compound & space group & case & method & remark & result \\
\hline
La$_7$Al$_3$Ni$_6$Pt$_4$Au$_3$ & No. 65 & - & ML-r²SCAN & - & Drude plasma energy ħΩ_p 2.7 eV \\
amorphous Ti55Hf45 oxide & - & - & ML-r²SCAN & a learned potential made the glass & static dielectric constant ε$_0$ 24 \\
TiS$_3$ monolayer contacted by Cu (100) & - & - & ML-r²SCAN+rVV10 & - & unrelaxed work of separation W$_{sep}$ 1.5 J m⁻² \\
InAs0.6875P0.3125/GaAs0.625Sb0.375 on GaSb(001) & - & - & ML-HSE06 + SOC & this method failed a lab check & CBO (GaAs$_{0.625}$Sb$_{0.375}$ relative to InAs$_{0.6875}$P$_{0.3125}$) 0.2 eV \\
Sc4SiC4 & P-1 & Sc and Si on each other's sites, charge: 0 & ML-r²SCAN & - & E$_f$ (close antisite pair) 2.6 eV \\
Ra$_3$Fe$_2$TeO$_9$ & No. 186 & - & ML-r²SCAN+U and HSE06 & - & ε(0) 20 \\
F$_3$Zn(010) slab & No. 63 & - & ML-r²SCAN+rVV10 & - & work function Φ 7.1 eV \\
Na2U7O22 & Pbam & - & ML-r²SCAN & - & E$_f$ -3.2 eV/atom \\
In0.25Ga0.75As0.1875Sb0.8125/Al0.4375Ga0.5625Sb on InAs(001) & - & - & ML-HSE06 + SOC & this method failed a lab check & VBO (In$_{0.25}$Ga$_{0.75}$As$_{0.1875}$Sb$_{0.8125}$ relative to Al$_{0.4375}$Ga$_{0.5625}$Sb) 0.1 eV \\
Ca$_2$Mg$_5$As$_3$N$_2$ & No. 139 & - & ML-r²SCAN & - & E$_f$ -1.0 eV/atom \\
amorphous Ti30Ga27Te43 & - & - & ML-r²SCAN+rVV10 & a learned potential made the glass & elastic modulus 48 GPa \\
ThVB$_2$ & No. 62 & - & ML-r²SCAN & - & predicted band gap 0.0 eV \\
Pt$_2$CuAl(104) slab & No. 123 & - & ML-r²SCAN & - & work function Φ 5.0 eV \\
CaCoTi$_2$S$_6$ & No. 146 & - & ML-HSE06, on the structure from r²SCAN+U & - & high-frequency dielectric constant ε$_∞$ 10 \\
Pb$_3$Ir/Al$_2$O$_3$ stack & - & - & ML-r²SCAN & a learned potential made the glass; this method failed a lab check & effective gate work function φ$_m$,eff 4.1 eV \\
Sn$_6$GeO$_8$(110) slab & No. 216 & from the bulk band edges & ML-HSE06 & - & E$_{vac}$ − E$_{VBM}$ 5.3 eV \\
B2S3 & P21/m & - & ML-r²SCAN+rVV10 & - & G-modulus 39 GPa \\
Ba3Ca2Ti9Ni6N5 & R3 & - & ML-r²SCAN & - & resistivity ρ at 300 K 90 micro-ohm cm \\
Sr$_2$AlGeN & No. 11 & - & ML-r²SCAN+rVV10 & - & isotope-pure κ$_{ph}$ at room temperature, averaged over directions (BTE, r2SCAN) 4 W/m-K \\
NaBe$_2$AlO$_4$ & No. 166 & - & ML-r²SCAN, without spin-orbit coupling, over all directions & - & electron effective mass m* 0.5 mₑ \\
Sb$_8$H$_{16}$I$_2$CuHg$_2$N$_8$ & No. 2 & - & ML-r²SCAN+rVV10 & - & effective hole mass 2.9 mₑ \\
Ba$_2$UO$_2$(PO$_4$)$_2$(01-1) slab & No. 2 & from the bulk band edges & ML-r²SCAN & - & E$_{vac}$ − E$_{VBM}$ 7.1 eV \\
LaMg$_3$Si$_2$ & No. 12 & - & ML-r²SCAN & - & resistivity ρ at 300 K 49 micro-ohm cm \\
wurtzite-structured GaN (10−10)–Os (0001) interface & - & - & ML-r²SCAN+rVV10 & this method failed a lab check & ideal work of separation 2.5 J m⁻² \\